Predictions of a model fitted to DFT for known or invented materials

[ML-r2SCAN+rVV10] Cu₃SiSe₃ (R-3): bulk modulus = 50.8 GPa
[ML-r2SCAN+rVV10 with HSE06 band edges] fcc Rh(110)/trigonal Ge₂Sb₂Te₅(0001) interface (remark: this method failed a lab check): electron barrier = 0.16 eV
[ML-r2SCAN meta-GGA] Sc dissolved in Cu at 650 K: free energy of segregation to grain boundaries = -0.81 eV
[ML-r2SCAN meta-GGA] Na₅SrTaP₄(010) surface (Cc): ionization potential = 2.85 eV
[ML-r2SCAN meta-GGA] Sc2PtCu (P4/mmm): shear modulus = 46.0 GPa
[ML-r2SCAN+rVV10] HfSiSe (P4/nmm): mean linear thermal expansion at 300 K = 9.9 ppm/K
[ML-r2SCAN meta-GGA] TbAlV2AsPd10 (C2/m), (31-1) surface: surface energy = 1.52 J/m2
[ML-r2SCAN meta-GGA] Y₁₄Mg₇Ta₂Se₂₂ (Fmmm): bulk modulus = 72 GPa
[ML-r2SCAN+rVV10] AuIn₂(111)–single-layer h-BN interface: unrelaxed work of separation = 0.28 J/m²
[ML-r2SCAN+rVV10] P-4m2 AlInP2(001) [zincblende (100)] on P21/c Ba3P14(010) (remark: this method failed a lab check): work of separation = 0.54 J/m²
[ML-r2SCAN+rVV10 with HSE06 band edges] Rb₂Ni₃S₄ (P6₃/mmc), Ni vacancy (remark: further charges may be stable): transition level above valence band (0/-1) = 1.26 eV
[ML-r2SCAN+rVV10 with HSE06 band edges] orthorhombic MgB₄(001)/rhombohedral MgPdF₆(01-12) stack: valence offset (film less substrate) = 3.37 eV
[ML-HSE06 hybrid DFT] Rb₈Cu₆Lu₆SnTe₇O₄₂ (P-1): predicted band gap = 3.10 eV
[ML-r2SCAN meta-GGA] TiAl/3C-SiC(001) interface: interface energy = 1.72 J/m²
[an ML model of a learned potential] amorphous 80.2Ta₂O₅–19.8MgO (mol%): density = 6.09 g/cm³
[ML-r2SCAN with HSE06's shift] amorphous Sn13Se56S31 (remark: a learned potential made the glass; this method failed a lab check): predicted Tauc gap = 1.52 eV
[ML-r2SCAN+rVV10] Sm(BiH2SO3)3·H2O (P-1): hole mass = 3.3 m_e
[an ML model of the study of adsorption in HSE06 (starting from r2SCAN's structures)] BeHf₆N₄(10-1) surface (C2/m): adsorption energy of H by HSE06 = -0.91 eV
[ML-r2SCAN meta-GGA] SnSiON₂ (P2₁): static dielectric constant = 8.0
[ML-r2SCAN meta-GGA] Sn (Fm-3m), single rhodium impurity atom: heat of solution from its element = -0.33 eV
[ML-r2SCAN+rVV10] ordered InGaTe₁.₅Se₁.₅(010) surface (Cc): ionization potential = 5.58 eV
[ML-r2SCAN with hybrid band edges] 4H-SiC–Sm₀.₅Sn₀.₅O₁.₅N₀.₁₇ interface (remark: a learned potential made the glass; this method failed a lab check; 4f levels left out): electron barrier = -1.12 eV
[ML-r2SCAN meta-GGA] LaSc7Se4S3O (P3m1), (0001) surface: work function = 3.49 eV
[ML-HSE06 with spin-orbit coupling where it matters, over all directions] Ge3Bi2As2O14 (Cmcm), carriers: electrons: electron effective mass = 0.52 m_e